Estimated by a model fitted to DFT

Crystal  Space group  Case  Functional  Result
HfO2  Pca21  interstitial Be adjacent to Si at a site normally held by Hf  ML-predicted HSE06  stabilization energy of the pair in Si_Hf(0) + Be_i(0) → Si_Hf–Be_i(0) 1.7 eV
silicon  -  Pd occupying one Si site immediately neighbouring As on the Si sublattice  ML-HSE06  neutral-state association energy 1.06 eV
Si2N2O  Cmc21  Cu_Si-Na_i pair  ML-estimated HSE06  binding energy (attraction positive) for Cu_Si(0) + Na_i(+1) → Cu_Si–Na_i(+1) 0.63 eV
rock-salt MgO  -  one B atom in place of a host Mg atom next to interstitial Mg  estimated HSE06  pair binding energy (B_Mg(+1) + Mg_i(+1) → B_Mg–Mg_i(+2)) 1.95 eV
β-Ga2O3  -  single W atom replacing Ga paired with an extra H atom between lattice sites at nearest-neighbour distance  estimated HSE06  binding energy of the complex formed via W_Ga(+2) + H_i(+1) → W_Ga–H_i(+3) -0.68 eV
wurtzite ZnO  -  In-on-Zn substitution and Y occupying one Zn site on neighbouring sites  ML-HSE06  binding energy, neutral complex from neutral partners -0.46 eV
4H-SiC  P63mc  Pd substituting for C paired with an extra Na atom between lattice sites at nearest-neighbour distance  estimated HSE06  pair binding energy at total charge 0 0.96 eV
InGaZnO4  P2/m  complex of Li on the Zn site and Sr substituting for In, an ordered alloy  surrogate HSE06  binding energy evaluated at mid-gap -0.34 eV
β-Si3N4  -  complex of an O_N substitution and interstitial Li  ML-predicted HSE06  binding energy (Fermi level at the conduction band's bottom) 0.92 eV
hexagonal La2O3  P-3m1  nearest-neighbour configuration of substitutional Cd on the La site and the Zr_La substitutional defect  ML-estimated HSE06  binding energy, neutral complex from neutral partners 4.42 eV
α-Al2O3  -  As substituting for Al as a nearest neighbour of Nb at a site normally held by Al  surrogate HSE06  binding energy (positive if they attract) (between neutral defects) 0.74 eV
rutile SnO2  -  first-neighbour pair formed by Li at a site normally held by Sn and the C-on-O substitution  estimated HSE06  binding energy associated with C_O(+6) + Li_Sn(-1) → C_O–Li_Sn(+5) 6.27 eV